Output of a DFT surrogate for possibly hypothetical materials (not first-principles results).

Calculations on P-3m1 ZrS2(0001) on P42/mnm MgSb2O6(101) with ML-r2SCAN+rVV10 with HSE06 band edges yield a valence band offset ΔEv (positive if lower in MgSb2O6) of 1.3 eV.

Calculations on the zirconium silicate (100)/Ba2HfS4(001) heterojunction with ML-r2SCAN+rVV10 with HSE06 band edges yield a valence band offset ΔEv (positive if lower in Ba2HfS4) of -2.7 eV.

With ML-r2SCAN+rVV10 with HSE06 band edges, we obtain for P-3m1 SrMg2Sb2(0001) on Pbam Bi2Al4O9(010) a valence band offset ΔEv (positive if lower in Bi2Al4O9) of 3.1 eV.

Calculations on the sodium lutetium sulfide (10-14)/indium phosphide (100) heterojunction, coincidence cell 4 with ML-r2SCAN+rVV10 with HSE06 band edges yield a valence band offset ΔEv (positive if lower in InP) of -1.4 eV.

Calculations on the SrCuAs(0001)/strontium orthotitanate (001) heterojunction with ML-r2SCAN+rVV10 with HSE06 band edges yield a valence band offset ΔEv (positive if lower in Sr2TiO4) of 3.5 eV.

Calculations on the rhombohedral alumina(0001)/Y2MoO6(100) heterojunction with ML-r2SCAN+rVV10 with HSE06 band edges yield a valence band offset ΔEv (positive if lower in Y2MoO6) of -0.8 eV.

With ML-r2SCAN+rVV10 with HSE06 band edges, we obtain for the lithium chloride (100)/Li2AgSb(110) heterojunction a valence band offset ΔEv (positive if lower in Li2AgSb) of -5.3 eV.

Calculations on Cmcm BaPdS2(010) on R-3m Al4C3(0001) with ML-r2SCAN+rVV10 with HSE06 band edges yield a valence band offset ΔEv (positive if lower in Al4C3) of -0.3 eV.

With ML-r2SCAN+rVV10 with HSE06 band edges, we obtain for Pbca HfO2(001) on Pa-3 MgTe2(100) a valence band offset ΔEv (positive if lower in MgTe2) of -3.7 eV.

With ML-r2SCAN+rVV10 with HSE06 band edges, we obtain for the tetragonal barium titanate (110)/tetragonal cadmium fluoride (100) heterojunction a valence band offset ΔEv (positive if lower in CdF2) of 2.5 eV.

With ML-r2SCAN+rVV10 with HSE06 band edges, we obtain for the HgCdO2(100)/zinc oxide (10-10) heterojunction, coincidence cell 4 a valence band offset ΔEv (positive if lower in ZnO) of 0.3 eV.

Calculations on the tetragonal germanium dioxide (110)/SnF3(100) heterojunction with ML-r2SCAN+rVV10 with HSE06 band edges yield a valence band offset ΔEv (positive if lower in SnF3) of -0.8 eV.